Machine-learning estimates, not calculations

With ML-predicted r2SCAN+rVV10, we obtain for the Cu3Au-type NbIr₃(100)/tetragonal SnO(001) interface (remark: this method failed a lab check: work of separation) an interfacial work of separation of 2.45 J/m2.
With ML-predicted r2SCAN+rVV10, we obtain for the trigonal HfTe₂(0001)/AlB2-type ThNi₂(0001) interface an interfacial work of separation of 1.73 J/m2.